We used a machine-learned model to estimate what the named method would give for every value below; these are not calculations or measurements. Some random noise has been added.

Method: ML-estimated DFT-HSE06; property: E_b (neutral pair from neutral constituents, energy released on pairing); structure: the zirconium-palladium pair (Zr_i–Pd_Ti) in rutile (titanium dioxide); value: 4.13 eV.
With exchange and correlation described by ML-estimated DFT-HSE06, the binding energy (positive means attraction) for neutral defects for a defect pair of vanadium in an interstitial position and Zn in an interstitial position in ZrSiO4 (I41/amd, #141) is about -0.7 eV.
Q: What is the ML-estimated DFT-HSE06 binding energy of the complex (> 0 is attractive) for neutral defects for vanadium at an interstitial site neighboring chlorine on the oxygen site in corundum (Al2O3)? A: -0.97 eV.
Q: What is the ML-estimated DFT-HSE06 E_bind (energy cost of separating the pair) for neutral defects for a hafnium–fluorine defect pair (Hf_Al–F_O) in corundum (Al2O3)? A: 0.8 eV.
The ML-estimated DFT-HSE06 number for the binding energy of the complex (positive if bound) for neutral defects of the chlorine-scandium pair (Cl_i–Sc_i) in zinc blende SiC is 2.5 eV.
The value we adopt for the ML-estimated DFT-HSE06 complex binding energy for neutral defects (positive = bound) of a defect pair of H at an interstitial site and Pt at the Cd position in CdTe is 1.9 eV.
